ML-r2SCAN meta-GGA predicts that the (-112) surface of Mg3Au2 (space group P-1) has a surface formation energy of 0.9 J/m^2.

ML-r2SCAN+rVV10 predicts that the (1 2 0) facet of PbAsSe₂ (space group Pm) has a surface formation energy of 0.3 J/m^2.

an ML model of a dielectric-dependent hybrid+SOC predicts that a BaTiO₃/K₀.₅Ag₀.₅TaO₃ heterostructure (substrate: PbTiO₃(001)) (remark: this method failed a lab check) has an electron barrier from BaTiO₃ into K₀.₅Ag₀.₅TaO₃ of 0.2 eV.

ML-r2SCAN+rVV10 gives a Pnnm Zr₂Se(010)/Pm3̄m SrTiO₃(100) junction (remark: this method failed a lab check) an interface separation energy of 2.5 J/m^2.

ML-HSE06 hybrid DFT gives substitutional N on the O site (N_O) in X1-yttrium orthosilicate (remark: further charges may be stable) a (−1/0) acceptor level above the valence band of 2.2 eV.

ML-r2SCAN+rVV10 with HSE06 band edges gives CuPd(110) on LaInO3(100) (orthorhombic perovskite structure) an electron injection barrier of 1.9 eV.

ML-r2SCAN+rVV10 gives NaCaRhCl6 (space group P-31c) an effective hole mass of 7 m₀.

ML-r2SCAN+rVV10 predicts that amorphous Sn₂₀Ta₁₄Te₃₅Se₃₁ (remark: a learned potential made the glass) has a material density of 6.1 g/cm^3.